Machine-learning estimates (not calculations).

With ML-r2SCAN meta-GGA, we obtain for Nb4Mn2Al3C3 [P-3m1] a ρ × λ (worst axis) of 88 ×10⁻¹⁶ Ω m².